Estimates, from a fitted model

# ML-estimated enthalpy of formation [eV/atom]; ML-estimated compression modulus [GPa]; ML-estimated highest phonon frequency [cm⁻¹]; ML-estimated characteristic Debye temperature [K]; ML-estimated shear modulus [GPa]
LiTcO4 is -1.7 28.4 940 304 16.2
Tm2Lu2I2O5 is -3.4 63 650 238 33.7
Bi2Se1.17Te1.83 is -0.21 39.2 150 168 19.0
lithium hafnate is -3.1 104 680 488 70
monoclinic Ni4Sb3 [C2/m, #12] is -0.28 124 270 308 49.5
PrMn4Al8 is -0.33 101 390 475 73
Co0.26Mg0.74O is -2.6 163 520 780 108
K3WO2F5 is -2.8 27.6 940 236 14.0
Ge4Sc2S7 is -1.0 43.8 360 304 25.7
Y2OSe2 is -2.8 82 440 290 38.1
Au5W is 0.19 191 160 176 40.3
BaRh12B6 is -0.38 209 580 377 86
Cd2N3 is 0.37 80 1300 285 30.4
CuCoPtSe4 is -0.35 79 260 236 30.6
rhombohedral Sc0.4Cr1.6O3 [R-3c, #167] is -2.7 217 700 674 112
Ca3Ti2O7 is -3.4 155 790 611 84
Mn3N is -0.31 149 570 484 90
copper(II) iodide is -0.23 17.6 180 134 8.8
Fe2Se3 is -0.35 34.4 280 214 18.4
CSn2O6 is -1.8 133 1600 476 61
MgAu2 is -0.43 108 210 188 27.8
strontium gadolinium tantalate is -3.5 144 780 410 71
TlAs is 0.00 49.3 180 171 20.2
Tb3Ce2Mg6Sn6 is -0.64 56 250 256 36.1